Estimates, from a fitted model

For each compound: ML-estimated room-temperature thermal conductivity [W/(m K)]; ML-estimated Debye temperature Θ_D [K]; ML-estimated volume modulus [gigapascals]
Bi2Cs3H9 (P-3m1, no. 164) 1.23 140 10
Cr0.1Co0.9SbS 4.14 380 100
Zn2S 2.91 300 57
B3O6RbZn 2.79 340 34
YbAsSe2O 1.18 210 62
TaCsS3 0.80 170 24
Sr3CO 1.57 320 64
SmGaO3 6.1 510 190
Lu3In5O12 (Ia-3d) 6.9 410 170
LuYRb2F8 1.98 290 51
Y0.995Nd0.005SbO4 5.2 470 160
Cs3SbO4 1.01 170 29
O5Cl2 2.20 210 11
Sn3In4 (P63/m) 17.3 160 42
BeGeP2 56 550 90
MgGe0.84Si0.16O3 (P-1, no. 2) 4.61 640 140
KAsS2 1.51 190 15
CeSm2H3BrO8 1.64 330 90
CuLaSb (P63/mmc, no. 194) 2.31 270 69
MgSiAs0.03N1.97Yb0.02O0.03 14.8 840 180
Ni12Sm2P7 4.46 420 170
TbAgCs2Br6 0.346 140 21
Sn5Te2Se6S8 1.09 190 27
Ca5B2Bi6 3.84 170 39